Estimates for ideal, clean interfaces

1. cubic Ag (111)/tetragonal ZnF₂ (110): ML-predicted r²SCAN+rVV10 (remark: this method failed a lab check: work of separation) work of separation 0.59 J/m²
2. cubic Nb (110)/cubic Ti₃InN (100): ML-predicted r²SCAN+rVV10 work of separation 3.81 J/m²
3. Pm-3m NdCd(110) on P63mc ZnO(11-20): ML-predicted r²SCAN+rVV10 (remark: this method failed a lab check: work of separation) work of separation 2.22 J/m²
4. orthorhombic BaPd (010)/cubic KHgF₃ (110): ML-predicted r²SCAN+rVV10 (remark: this method failed a lab check: work of separation) work of separation 3.03 J/m²
5. hexagonal Sr (101̄0)/tetragonal Mo₂N (001): ML-predicted r²SCAN+rVV10 work of separation 1.72 J/m²
6. orthorhombic LaRh (010)/cubic Fe₃O₄ (100): ML-predicted r²SCAN+rVV10 work of separation 2.12 J/m²
7. hexagonal NbAu₂ (112̄0)/tetragonal Mo₂N (100): ML-predicted r²SCAN+rVV10 work of separation 3.66 J/m²
8. cubic CuAu₃ (110)/monoclinic LaTaO₄ (100): ML-predicted r²SCAN+rVV10 (remark: this method failed a lab check: work of separation) work of separation 1.08 J/m²
9. orthorhombic ScSi (111)/orthorhombic Y₃GaO₆ (110): ML-predicted r²SCAN+rVV10 (remark: this method failed a lab check: work of separation) work of separation 1.12 J/m²
10. cubic VRh₃ (111)/orthorhombic Sr₂Si (100): ML-predicted r²SCAN+rVV10 (remark: this method failed a lab check: work of separation) work of separation 1.46 J/m²
11. Pm-3m FeNi3(111) on F-43m BN(100): ML-predicted r²SCAN+rVV10 (remark: this method failed a lab check: work of separation) work of separation 2.8 J/m²
12. cubic TiIr₃ (110)/cubic HfMo₂ (110): ML-predicted r²SCAN+rVV10 work of separation 6.47 J/m²
13. Pm-3n Mo3Si(100) on P4/mbm Nb3Si2(100): ML-predicted r²SCAN+rVV10 work of separation 4.66 J/m²
14. P63/mmc Tc(10-11) on P-4m2 AlGaAs2(100) [zincblende (110)]: ML-predicted r²SCAN+rVV10 (remark: this method failed a lab check: work of separation) work of separation 2.96 J/m²
15. AgMg (110) on Y-terminated aluminium diboride-structured YB₂ (0001): ML-predicted r²SCAN+rVV10 (remark: this method has passed no lab check, and failed one on pairs that react) work of separation 1.91 J/m²
16. tetragonal TiSb₂ (101)/cubic ZrRu (100): ML-predicted r²SCAN+rVV10 work of separation 3.51 J/m²